1. C₉H₈ClN₉O₆ [P-1]: ML-r²SCAN+rVV10 hole mass 9 m_e
2. BaGeF₆ [R-3m]: ML-r²SCAN+rVV10 hole mass 3 m_e
3. BaLa₂Te₄ [P2/m]: ML-r²SCAN+rVV10 hole mass 0.8 m_e
4. Sb3O7Cl [Cmmm]: ML-DFT (r2SCAN) hole mass 2.7 m_e
5. KCuZrTe3 [I-42m]: ML-r²SCAN+rVV10 hole mass 0.4 m_e
6. Ba₃In₂Sb₄ [C2/c]: ML-r²SCAN+rVV10 hole mass 0.31 m_e
7. LiH2C5O4 [P-1]: ML-DFT (r2SCAN) hole mass 9 m_e
8. Bi₃SCl₇ [P3m1]: ML-r²SCAN+rVV10 hole mass 5 m_e
9. Rb2ThTe3 [C2/m]: ML-r²SCAN+rVV10 hole mass 2.0 m_e
10. C₂₄H₁₈Cl₂Si₂PdO₂ [P-1]: ML-r²SCAN+rVV10 hole mass 14 m_e
11. As₃ScSe₆ [P2₁/m]: ML-r²SCAN+rVV10 hole mass 0.8 m_e
12. Ca₃Ga₂As₄ [C2/c]: ML-r²SCAN+rVV10 hole mass 0.27 m_e